Estimated by a model fitted to DFT

BeS(110) [F-43m] on top of Bi2O3(010) [P21/c] by ML-r²SCAN+rVV10 -> ideal work of separation (W_sep) 0.4 J/m²